Rough figures, taken from calculations and perturbed at random

Formula  Symmetry  System  Theory  Remark  Result
4H-SiC  P63mc  substitutional boron on the carbon sublattice next to a carbon atom at an interstitial site  approximate HSE06  -  binding energy with the Fermi level at the conduction band's bottom -0.64 eV
monoclinic HfO2  P21/c  nearest-neighbor pair of S on the O site and Al at a Hf site  approximate HSE06  Al_Hf–S_O(+7) has rearranged away from the named sites; the host may rearrange around Al_Hf–S_O(+7); Al_Hf–S_O(+7) may not be converged; the host may rearrange around Al_Hf(+1); S_O(+8) may not be converged; a level of Al_Hf–S_O may be missing  binding energy for E_F pinned at the host's own trapped hole's level 2.95 eV
hexagonal GaN  -  complex of a missing N atom and a H atom at an interstitial site  approximate HSE06  -  binding energy (positive if they attract) (between neutral defects) 2.1 eV
alpha-Al2O3  R-3c  Hf_Al-La_Al pair  approximate HSE06  -  binding energy (positive if they attract) (between neutral defects) -0.16 eV
beta-Ga2O3  C2/m  nearest-neighbor pair of S substituting for O and Ge on the Ga site  approximate HSE06  Ge_Ga–S_O(+5) may not be converged; the host may rearrange around Ge_Ga–S_O(+5); S_O(+4) may not be converged; the host may rearrange around S_O(+4)  charge-conserving binding energy for Ge_Ga(+1) + S_O(+4) → Ge_Ga–S_O(+5) -1.6 eV
monoclinic ZrO2  P21/c  complex of N in place of one O atom and Si at a Zr site  approximate HSE06  -  binding energy (positive if they attract) (between neutral defects) 0.96 eV